Estimates for ideal, clean interfaces

compound & theory & remark & work of separation W_sep [J m-2] \\
\hline
Ni(001) on SrHfO3(001) (orthorhombic perovskite structure) & ML-estimated r2SCAN+rVV10 & this method failed a lab check: a work of adhesion's change between two substrates & 1.78 \\
MgAu(100)/AgSbF6(100) stack & ML-estimated r2SCAN+rVV10 & this method failed a lab check: work of separation & 4.02 \\
Tl(0001) on a Zr-terminated CaZrO3(010) substrate & ML-estimated r2SCAN+rVV10 & this method failed a lab check: a work of adhesion's change between two substrates & 0.6 \\
WC(10-10)/LaOCl(001) stack & ML-estimated r2SCAN+rVV10 & this method failed a lab check: work of separation & 0.28 \\